Machine-learning estimates, not calculations

Task: estimate the estimated r²SCAN+rVV10 result for a Ca₄Sb₂O(001)/RbBr(110) stack.
Answer: interface separation energy 0.31 J/m2

Task: estimate the estimated r²SCAN+rVV10 result for a Ti₃O(101̄1)/Ca₂SiO₄(100) stack (remark: this method failed a lab check: work of separation).
Answer: interface separation energy 1.43 J/m2

Q: What does estimated r²SCAN+rVV10 give for a ZrSi₂(021)/TlBr(110) stack (remark: this method failed a lab check: work of separation)?
A: The interface separation energy is 0.54 J/m2.

Q: What does estimated r²SCAN+rVV10 give for P63/mmc Ti2AlN(0001) on Fm-3m Rh2P(111)?
A: The interface separation energy is 4.53 J/m2.

Q: What does estimated r²SCAN+rVV10 give for an Au(100)/Pd₇Se₄(010) stack?
A: The interface separation energy is 2.08 J/m2.

Task: estimate the estimated r²SCAN+rVV10 result for Pm-3m BaMoO3(110) on Pm-3m KMgF3(100) (remark: this method failed a lab check: work of separation).
Answer: interface separation energy 0.99 J/m2

Q: What does estimated r²SCAN+rVV10 give for a Mg(0001)/Pd₇Se₂(101̄) stack?
A: The interface separation energy is 2.77 J/m2.

Task: estimate the estimated r²SCAN+rVV10 result for Pm-3n V3Sb(110) on C2/m NbAs2(001).
Answer: interface separation energy 4.94 J/m2

Q: What does estimated r²SCAN+rVV10 give for a MgPd(111)/Ru(101̄0) stack?
A: The interface separation energy is 3.44 J/m2.

Q: What does estimated r²SCAN+rVV10 give for a TmTl(110)/ErMg(110) stack?
A: The interface separation energy is 2.23 J/m2.

Q: What does estimated r²SCAN+rVV10 give for R-3m LaCuO2(11-20) on I4/mmm Ca4As2O(001)?
A: The interface separation energy is 0.92 J/m2.

Task: estimate the estimated r²SCAN+rVV10 result for a V₈N(100)/AgGaTe₂(110) stack (remark: this method failed a lab check: work of separation).
Answer: interface separation energy 2.59 J/m2

Q: What does estimated r²SCAN+rVV10 give for Fd-3m C(100) on F-43m ZnS(100)?
A: The interface separation energy is 2.95 J/m2.

Q: What does estimated r²SCAN+rVV10 give for a hexagonal Co(0001)/SrTl(100) stack?
A: The interface separation energy is 2.14 J/m2.

Task: estimate the estimated r²SCAN+rVV10 result for a Pd₃Sn(110)/LaOF(001) stack (remark: this method failed a lab check: work of separation).
Answer: interface separation energy 0.76 J/m2

Q: What does estimated r²SCAN+rVV10 give for an Au(110)/MgTe(101̄0) stack (remark: this method failed a lab check: work of separation)?
A: The interface separation energy is 1.07 J/m2.

Q: What does estimated r²SCAN+rVV10 give for a PdGa(110)/Rb₂Se(110) stack (remark: this method failed a lab check: work of separation)?
A: The interface separation energy is 0.79 J/m2.

Q: What does estimated r²SCAN+rVV10 give for an YSF(0001)/NaBr(100) stack?
A: The interface separation energy is 0.48 J/m2.

Q: What does estimated r²SCAN+rVV10 give for a ZrGe₂(010)/CoSn₂(110) stack?
A: The interface separation energy is 2.12 J/m2.

Q: What does estimated r²SCAN+rVV10 give for a PtO₂(010)/GeF₂(011) stack?
A: The interface separation energy is 1.49 J/m2.

Q: What does estimated r²SCAN+rVV10 give for P63mc GaN(10-10) on Pm-3m CsHgF3(100)?
A: The interface separation energy is 2.03 J/m2.

Q: What does estimated r²SCAN+rVV10 give for a HfRu(100)/LaSF(001) stack (remark: this method failed a lab check: work of separation)?
A: The interface separation energy is 2.08 J/m2.

Task: estimate the estimated r²SCAN+rVV10 result for a NiTe₂(0001)/BAs(111)B stack (remark: this method failed a lab check: work of separation).
Answer: interface separation energy 1.29 J/m2

Task: estimate the estimated r²SCAN+rVV10 result for a LaPt₂(111)/Ru(0001) stack.
Answer: interface separation energy 3.59 J/m2